Estimated by a model fitted to DFT

crystal  method  work of separation [J/m²]
film of rhombohedral SrSn2As2(0001) on cubic LaRu2(100)  ML-predicted r2SCAN+rVV10  1.88
I4/mcm Ni2B(101) on P63/mmc PdTe(10-10)  ML-predicted r2SCAN+rVV10  2.2
film of hexagonal Sr(10-10) on B2 TiTc(110)  ML-predicted r2SCAN+rVV10  1.83
film of trigonal SrSb2O6(10-11) on orthorhombic Y3GaO6(110)  ML-predicted r2SCAN+rVV10  1.35